Formula; Symmetry; System; Functional; Heat-capacity-weighted mean anharmonic linewidth relative to frequency (%)
tetragonal BaV4O9; P4/n; 300 K; ML-r²SCAN; 1.57
trigonal AgZnCrCl6; P321; 300 K; ML-r2SCAN+U; 4.85
Rb3Sr2PaO6; C2/m; at 300 K; ML-r²SCAN; 3.21
Rb2MoSe4; Pm; at 300 K; ML-r2SCAN+rVV10; 5.98
orthorhombic MnB4O7; Pmn2_1; 300 K; ML-r²SCAN; 0.78
rhombohedral Zn2AlCr3O8; R-3m; 300 K; ML-r²SCAN; 0.55
Y2Cd4SbAsO12; Pmm2; at 300 K; ML-r²SCAN; 4.34
monoclinic Ba(N3)Cl; P2_1/m; 300 K; ML-r²SCAN; 4.86
CsLi2NdAs2; P-3m1; at 300 K; ML-r2SCAN+rVV10; 2.07
monoclinic Ba2Y9Bi3Sb2O23; Cm; 300 K; ML-r²SCAN; 3.23
cubic HgSc2S4; Fd-3m; 300 K; ML-r²SCAN; 2.29
trigonal LaAlSeO6; P-31c; 300 K; ML-r²SCAN; 1.14
tetragonal ordered LiIn0.5Ga0.5Te2; I-4m2; 300 K; ML-r2SCAN+rVV10; 1.24
Ga3PSe7; P-3m1; at 300 K; ML-r2SCAN+rVV10; 2.31
cubic ScTi2Ge2Mo2NO14; Pa-3; 300 K; ML-r²SCAN; 3.00
rhombohedral Cu2O3; R-3c; 300 K; ML-r²SCAN; 0.84
rhombohedral Sc3V6AsP2O21; R3m; 300 K; ML-r2SCAN+U; 2.11
orthorhombic NbVO4; C222_1; 300 K; ML-r2SCAN+U; 1.80
monoclinic MgFeF5; P2_1/c; 300 K; ML-r2SCAN+U; 4.89
monoclinic Pb2Ti3O8; C2/m; 300 K; ML-r²SCAN; 5.82
ScCO3; P2/c; at 300 K; ML-r2SCAN+U; 1.75
orthorhombic Ca2(PO4)(OH); Aea2; 300 K; ML-r²SCAN; 4.49
Ca4GeO6; R-3c; at 300 K; ML-r²SCAN; 2.33
Mn15Cu4Ni6O40; P3; at 300 K; ML-r²SCAN; 1.04
monoclinic Sr8WSn2O14; C2; 300 K; ML-r²SCAN; 4.59
BaCo3O6; C2/m; at 300 K; ML-r2SCAN+U; 0.76
trigonal MgTi8Be7N16; P3m1; 300 K; ML-r²SCAN; 2.37
Rb2IrOCl5; Cmcm; at 300 K; ML-r2SCAN+rVV10; 6.95
triclinic ZnIn2Te3Se; P1; 300 K; ML-r2SCAN+rVV10; 1.14
NaPtRhO4; Imma; at 300 K; ML-r²SCAN; 0.54
TiSnMoO7; P21/m; at 300 K; ML-r²SCAN; 3.05
BaPdMoO6; P312; at 300 K; ML-r²SCAN; 2.29